Formula  Symmetry  Case  Functional  Result
monoclinic La2CuAlO6  P21/c  -  ML-r²SCAN+D4  shear modulus 91 GPa
trigonal Ba3P6O6N8  P-3  migration of the barium vacancy, ion charge: 2, path: the easiest  ML-r²SCAN on a learned potential's paths  migration barrier 2.12 eV
orthorhombic LiLa3Ge3  Cmcm  -  ML-r²SCAN  formation energy -0.83 eV/atom
tetragonal CdPbP2  P42/nmc  migration of the cadmium interstitial, ion charge: 2, path: the easiest  ML-HSE06 on a learned potential's paths  migration barrier 0.34 eV